Estimates from a network trained on simulations for possibly hypothetical materials.

We ran ML-r²SCAN on tetragonal PdMgSe₂ [P4₂/mmc, tetragonal] and found that its G is 14.9 GPa.